Approximate values from a learned model for possibly hypothetical materials

When tetragonal Pr3Si6N11 in P4bm is calculated with ML-r²SCAN (remark: without LO-TO splitting), the top optical phonon is 1143 cm-1.
We ran ML-r²SCAN on tetragonal Al2GeSe in I-42d (remark: without LO-TO splitting) and found that its top optical phonon is 395 cm-1.
When Th3Zn2Ge8O22 in C2/c is calculated with ML-r²SCAN (remark: without LO-TO splitting), the top optical phonon is 863 cm-1.
When monoclinic CaZnP4O12 in C2/c is calculated with ML-r²SCAN (remark: without LO-TO splitting), the top optical phonon is 1327 cm-1.
We ran ML-r²SCAN on orthorhombic CuYBaTe2Se in Cmcm (remark: without LO-TO splitting) and found that its top optical phonon is 187 cm-1.
We ran ML-r²SCAN on monoclinic CdNa2O2 in P21/c (remark: without LO-TO splitting) and found that its top optical phonon is 508 cm-1.
When BaSrSiTe4 in P21/m is calculated with ML-r²SCAN (remark: without LO-TO splitting), the top optical phonon is 355 cm-1.
When orthorhombic SnFe2MgN4 in Pmn21 is calculated with ML-r²SCAN (remark: without LO-TO splitting), the top optical phonon is 704 cm-1.